Crystal & Space group & Functional & r2SCAN E$_g$ w/ SOC [eV] \\
\hline
CsNaCaI$_4$ & #62 & ML-r2SCAN+SOC & 4.12 \\
Ba3Gd2O11 & Cmmm & ML-r2SCAN+SOC & 2.54 \\
Si$_6$O$_{11}$(OH)$_2$ & #12 & ML-r2SCAN+SOC & 6.20 \\
Cu(HSO$_4$)$_2$ & #14 & ML-r2SCAN+SOC & 1.66 \\